Throughout this document, values are a machine-learned model's estimates of what the named functional would produce, not calculations or measurements. Some random noise has been added.

When Zn substituting for Ga paired with Bi at a site normally held by P at nearest-neighbour distance in zinc-blende GaP is treated with ML-estimated HSE06, the pair binding strength (energy by which the neutral pair lies below its separate neutral constituents) is about 0.5 eV.
The ML-estimated HSE06 functional places the neutral binding energy (referenced to the two isolated neutral defects, positive if pairing is favoured) for monoclinic HfO2 with a single Ni atom replacing Hf sitting right next to the Co interstitial at 5.3 eV.
The ML-estimated HSE06 result for the pair binding energy (neutral charge states, negative if unbound) of 4H-SiC containing the C monovacancy and a single Nb atom replacing Si as nearest neighbours is about 2.6 eV.
Density functional theory with ML-estimated HSE06 puts the neutral-pair binding energy (positive when the pair is more stable than its separate neutral parts) for a pair of adjacent defects in litharge-type SnO comprising interstitial Nb and the W interstitial at 0.16 eV.
In the case of Br occupying one S site in the first coordination shell of the Cr adatom in monolayer MoS2, the neutral binding energy (referenced to the two isolated neutral defects, positive if pairing is favoured) from ML-estimated HSE06 is 2.4 eV.
Method: ML-estimated HSE06; property: pair binding strength (energy by which the neutral pair lies below its separate neutral constituents); structure: the O interstitial in the first coordination shell of one Ru atom in an interstitial position in θ-Al2O3; value: about 3.5 eV.
Based on ML-estimated HSE06, the pairwise binding energy for an extra Nb atom between lattice sites and the Li interstitial in adjacent positions in the bixbyite Sc2O3 lattice (remark: all defects neutral) is estimated at about 0.6 eV.
Density functional theory with ML-estimated HSE06 puts the complex binding energy (sum of the two neutral formation energies minus that of the neutral pair) for fluorite CaF2 with one Co atom in place of a host Ca atom sitting right next to an extra Zn atom between lattice sites at about 3.5 eV.
For a system consisting of the 1NN complex of an empty O lattice site with the Ag_Sn substitutional defect in SnO, the ML-estimated HSE06 neutral-pair binding energy (positive when the pair is more stable than its separate neutral parts) is 1.80 eV.
Q: What is the ML-estimated HSE06 binding energy (neutral pair relative to its separate neutral parts, positive if bound) for a pair of adjacent defects in rutile SnO2 comprising Re occupying one Sn site and a single Si atom replacing O? A: -0.30 eV.
